Formula; Space group; System; Functional; Remark; Result
Ta₃Fe₃CoRh₆; Amm2; -; ML-r2SCAN meta-GGA; -; formation energy -0.40 eV/atom
interface of PbHfO₃ with BiInO₃ grown on K₀.₅Ag₀.₅NbO₃(001); -; -; an ML model of a dielectric-dependent hybrid+SOC; this method failed a lab check; hole barrier from the first layer into the second -0.04 eV
Zn₄Be₁₃S₁₆; C2; diffusion of interstitial sulfur, path: the easiest; ML-r2SCAN+rVV10 on a learned potential's paths; -; migration barrier 0.55 eV
ZnPt₂Zr₃Ta₂O₁₆(411̄) slab; P1̄; -; ML-r2SCAN meta-GGA; -; ionization energy 6.43 eV
Fe8AsP4H4O25; P21; -; ML-PBEsol+U; without LO-TO splitting; highest zone-center phonon frequency 3382 cm-1
interface of InAs with Ga₀.₁₈₇₅Al₀.₈₁₂₅As grown on Ge(001); -; -; ML-HSE06+SOC; this method failed a lab check; electron barrier from the first layer into the second 0.83 eV
cubic CsK₂Sb; -; oxygen substitutional on antimony, under the most favorable growth conditions for the defect; ML-r2SCAN+rVV10 with HSE06 band edges; further charges may be stable; formation energy with Fermi level in mid gap 1.77 eV
interface of KNb₀.₇₅Ta₀.₂₅O₃ with SrSnO₃ grown on SrZrO₃(001); -; -; an ML model of a dielectric-dependent hybrid+SOC; this method failed a lab check; electron barrier from the first layer into the second 0.46 eV